Machine-learning estimates for possibly hypothetical materials:

amorphous C:H (80 at.% C and 20 at.% H, ρ = 2.116 g/cm³) / ML-r²SCAN+rVV10 (remark: a learned potential made the glass) / mean bond length: 1.451 Å
amorphous B–Al–Ta–O (29.6 at.% B, 5 at.% Al, 3.8 at.% Ta and 61.5 at.% O) / ML-r²SCAN+rVV10 (remark: a learned potential made the glass) / mean bond length: 1.528 Å
amorphous WN (atomic ratio W:N = 48:52) / ML-DFT-r2SCAN (remark: a learned potential made the glass) / mean bond length: 2.440 Å
amorphous La–O–N (41.9 at.% La, 48.8 at.% O and 9.3 at.% N) / ML-r²SCAN+rVV10 (remark: a learned potential made the glass) / mean bond length: 2.446 Å